{"compound": "Ca2Ni4GeP3", "space_group": "P4mm", "method": "ML-r²SCAN, quasi-harmonic to first order", "r²SCAN orientation-averaged coefficient of linear thermal expansion at 300 K [ppm/K]": 15.2}